Calculated results with some random noise added

According to approximate HSE06, S on Si's site next to interstitial O in diamond cubic Si [Fd-3m] has an association energy ((S(Si)-Oᵢ)⁺² formed from S(Si)⁺² + Oᵢ⁰, positive = bound) of 0.54 eV. At the approximate HSE06 level, Lu on Hf's site next to Mg on Hf's site in monoclinic HfO2 [P21/c] (remark: the host may rearrange around Lu_Hf–Mg_Hf(+1); the host may rearrange around Mg_Hf(+1)) shows an association energy ((Lu(Hf)-Mg(Hf))⁺¹ formed from Lu(Hf)⁰ + Mg(Hf)⁺¹, positive = bound) of 0.77 eV. At the approximate HSE06 level, a Ti–C defect pair (Ti(Al)–C(Al)) in alpha-Al₂O₃ (remark: C_Al–Ti_Al(-4) has rearranged away from the named sites; the host may rearrange around C_Al–Ti_Al(-4); the host may rearrange around C_Al(-3)) shows an association energy ((C(Al)-Ti(Al))⁻⁴ formed from C(Al)⁻³ + Ti(Al)⁻¹, positive = bound) of 1.06 eV. At the approximate HSE06 level, a vacancy–Si defect pair (Va(N)–Si(Al)) in wurtzite AlN [No. 186] (remark: Si_Al–v_N(-4) may not be converged) shows an association energy ((Si(Al)-Va(N))⁻⁴ formed from Si(Al)⁻¹ + Va(N)⁻² + e⁻, positive = bound) of 2.31 eV. According to approximate HSE06, Al on Si's site next to C on Si's site in β-Si3N4 [P63/m] (remark: the host may rearrange around Al_Si–C_Si(+1)) has an association energy (p-type limit, EF = Ev, positive = bound) of 0.63 eV. At the approximate HSE06 level, a Cu–C defect pair (Cuᵢ–C(O)) in α-quartz SiO₂ (remark: C_O–Cu_i(+3) may not be converged; the host may rearrange around C_O–Cu_i(+3)) shows an association energy ((C(O)-Cuᵢ)⁺³ formed from C(O)⁺² + Cuᵢ⁺¹, positive = bound) of -1.48 eV. According to approximate HSE06, a F–Ti defect pair (Fᵢ–Ti(Si)) in 4H-SiC [No. 186] has an association energy ((Ti(Si)-Fᵢ)⁺¹ formed from Ti(Si)⁰ + Fᵢ⁺¹, positive = bound) of 1.27 eV. At the approximate HSE06 level, a F–C defect pair (F(O)–C(O)) in bixbyite In₂O₃ (remark: C_O–F_O(+7) may not be converged; C_O(+6) may not be converged) shows an association energy ((C(O)-F(O))⁺⁷ formed from C(O)⁺⁶ + F(O)⁺¹, positive = bound) of -1.54 eV. According to approximate HSE06, a F–F defect pair (Fᵢ–Fᵢ) in fluorite CaF₂ has an association energy ((Fᵢ-Fᵢ)⁻² formed from Fᵢ⁻¹ + Fᵢ⁻¹, positive = bound) of -0.52 eV. According to approximate HSE06, a Ga–Ga defect pair (Ga(Sn)–Ga(Sn)) in alpha-SnO has an association energy (n-type limit, EF = Ec, positive = bound) of 0.1 eV. According to approximate HSE06, a C–C defect pair (C(O)–C(O)) in baddeleyite (ZrO₂) (remark: a level of C_O–C_O may be missing) has an association energy (neutral defects, positive = bound) of 5.04 eV. According to approximate HSE06, a Sr–Al defect pair (Sr(La)–Al(La)) in A-type La₂O₃ has an association energy (neutral defects, positive = bound) of 0.64 eV. At the approximate HSE06 level, a Li–Cl defect pair (Li(Ga)–Cl(O)) in β-Ga₂O₃ shows an association energy (EF = Ev + Eg/2, positive = bound) of 1.48 eV. At the approximate HSE06 level, a H–C defect pair (Hᵢ–C(S)) in 2H-WS₂ shows an association energy (neutral defects, positive = bound) of 2.92 eV. According to approximate HSE06, a H–vacancy defect pair (Hᵢ–Va(Sb)) in GaSb-I (remark: v_Sb–H_i can rearrange into a lower defect; v_Sb can rearrange into a lower defect) has an association energy (neutral defects, positive = bound) of 2.53 eV. According to approximate HSE06, a Sn–C defect pair (Sn(Ga)–C(N)) in wurtzite GaN [No. 186] has an association energy (neutral defects, positive = bound) of 3.52 eV. At the approximate HSE06 level, a vacancy–Mg defect pair (Va(Al)–Mg(Al)) in rhombohedral LaAlO₃ [No. 167] (remark: the host may rearrange around v_Al(-1)) shows an association energy ((Mg(Al)-Va(Al))⁻² formed from Mg(Al)⁻¹ + Va(Al)⁻¹, positive = bound) of -0.1 eV. According to approximate HSE06, a vacancy–Na defect pair (Va(O)–Na(Zn)) in wurtzite ZnO [No. 186] (remark: a level of Na_Zn may be missing) has an association energy (EF = Ev + Eg/2, positive = bound) of 1.27 eV. According to approximate HSE06, a Ta–P defect pair (Ta(W)–P(Se)) in 2H-WSe₂ has an association energy ((P(Se)-Ta(W))⁻² formed from P(Se)⁻¹ + Ta(W)⁻¹, positive = bound) of -0.69 eV. At the approximate HSE06 level, a vacancy of In next to a vacancy of O in InGaZnO4 [P2/m] (an ordered alloy) (remark: the host may rearrange around v_In(0)) shows an association energy (neutral defects, positive = bound) of 4.49 eV. At the approximate HSE06 level, P on Si's site next to Ti on Hf's site in HfSiO4 [I41/amd] shows an association energy ((P(Si)-Ti(Hf))⁺¹ formed from P(Si)⁺¹ + Ti(Hf)⁰, positive = bound) of 0.29 eV. According to approximate HSE06, a Sr–Si defect pair (Sr(Hf)–Si(Hf)) in ordered Hf₀.₅Zr₀.₅O₂ [No. 7] (chemically ordered alloy) (remark: the host may rearrange around Si_Hf–Sr_Hf(0)) has an association energy (neutral defects, positive = bound) of 1.36 eV. At the approximate HSE06 level, a vacancy–Li defect pair (Va(Mg)–Li(Mg)) in rock-salt MgO (remark: the host may rearrange around Li_Mg–v_Mg(+1)) shows an association energy ((Li(Mg)-Va(Mg))⁺¹ formed from Li(Mg)⁰ + Va(Mg)⁺¹, positive = bound) of 0.95 eV. At the approximate HSE06 level, a vacancy–C defect pair (Va(B)–C(N)) in BN [No. 216] (remark: C_N–v_B(+1) can rearrange into a lower defect; C_N–v_B can rearrange into a lower defect) shows an association energy ((C(N)-Va(B))⁺¹ formed from C(N)⁺¹ + Va(B)⁰, positive = bound) of 2.19 eV. At the approximate HSE06 level, B on Ga's site next to S on As's site in zinc-blende GaAs [F-43m] shows an association energy ((B(Ga)-S(As))⁰ formed from B(Ga)⁰ + S(As)⁺¹ + e⁻, positive = bound) of -0.25 eV. At the approximate HSE06 level, a vacancy–Al defect pair (Va(Te)–Al(Zn)) in cubic ZnTe (remark: Al_Zn–v_Te can rearrange into a lower defect; v_Te can rearrange into a lower defect) shows an association energy ((Al(Zn)-Va(Te))⁺¹ formed from Al(Zn)⁺¹ + Va(Te)⁰, positive = bound) of 0.82 eV. At the approximate HSE06 level, a vacancy of O next to a vacancy of O in rutile TiO2 [P42/mnm] (remark: sensitive to the host's soft mode) shows an association energy (Fermi level at the host's own trapped electron's level, positive = bound) of -0.24 eV. At the approximate HSE06 level, a vacancy–Zr defect pair (Va(O)–Zr(Y)) in bixbyite Y₂O₃ shows an association energy ((Zr(Y)-Va(O))⁺² formed from Zr(Y)⁺¹ + Va(O)⁺¹, positive = bound) of -0.48 eV.